None of the values below was calculated or measured; each is a machine-learned estimate of what the named method would yield. Some random noise has been added.

The surrogate r2SCAN value of the segregation energy (energy change on moving the dopant from inside the semiconductor to its most stable interface site) for the Ru_i defect at the interface of ZrMo2 on Si(111) (remark: an idealized interface) is -2.3 eV.
Surrogate HSE06 pair binding energy (neutral charge states, negative if unbound) for In0.5Ga0.5As, with In and Ga in alternate (001) planes (the real alloy is mostly random) with the Ni_In substitutional defect sitting right next to a single Na interstitial: about 0.4 eV.
We consider the N3V complex in Si with an interstitial F atom attached (remark: all defects neutral), for which the surrogate HSE06 interstitial-to-cluster binding energy is 3.94 eV.
The pair binding strength (energy by which the neutral pair lies below its separate neutral constituents) that surrogate HSE06 assigns to a pair of adjacent defects in Ge comprising Al at a site normally held by Ge and the H interstitial is 1.4 eV.
Evaluating the film-substrate work of separation (including relaxation, with the impurity remaining on the surface where it is more stable) for AgMg(110) in contact with ilmenite-type ZnTiO3(0001) across an interface containing F at an areal density of 9.0 nm^-2 (remark: this method failed a lab check: a work of adhesion's change between two substrates) with surrogate r2SCAN+rVV10 gives 1.1 J/m2.
Next is Sn on the Ge sublattice at an interface site in the IrGe/Ge(110) stack (remark: an idealized interface), where surrogate r2SCAN puts the segregation energy (best interface site versus semiconductor bulk, negative values favour pile-up) at -0.4 eV.
For B at a site normally held by Ga adjacent to substitutional Mn on the Ga site in GaN (P63mc), the neutral binding energy (referenced to the two isolated neutral defects, positive if pairing is favoured) expected from surrogate HSE06 is 0.8 eV.
Here the bulk-to-interface segregation energy for an interface between K (bcc) and Si(001) containing Co at an interstitial site (remark: an idealized interface) is given by surrogate r2SCAN as -0.51 eV.
For the segregation energy (final minus initial energy as the dopant leaves the semiconductor interior for the best interface site) for the TaB2 (AlB2 type)/SiGe(110) interface with interstitial Nb (remark: an idealized interface), the surrogate r2SCAN value is -2.53 eV.
Evaluating the pairwise binding energy for an interstitial Pd atom and a single Sn atom replacing Si in adjacent positions in the silicon lattice (remark: all defects neutral) with surrogate HSE06 gives about 0.2 eV.
As for an interface holding 4.8 atoms/nm² of B between Li(110) and rock salt-type ZrN(001) (remark: this method has passed no lab check, and failed one on pairs that react), the work of separation (relaxed, with the impurity staying on whichever surface gives the lower energy) with surrogate r2SCAN+rVV10 comes out at 1.9 J/m².
Our surrogate HSE06 estimate of the pair dissociation energy (energy needed to split the neutral pair into isolated neutral defects) for monoclinic ZrO2 with vanadium at an interstitial site sitting right next to the Sb_Zr substitutional defect is 1.6 eV.
With exchange and correlation described by surrogate r2SCAN, the segregation energy (dopant energy at the best interface site minus that inside the semiconductor) for the H interstitial in the interfacial region of Mo (bcc)/Ge(001) (remark: an idealized interface) is about -1.1 eV.
In the surrogate r2SCAN+rVV10 description of a film of Os(0001) on rhenium diboride-type ReB2(11-20) with 0.82 ML of Si at the interface (remark: this method has passed no lab check, and failed one on pairs that react), the relaxed work of separation (impurity left on the energetically preferred surface) is 4.2 J/m².
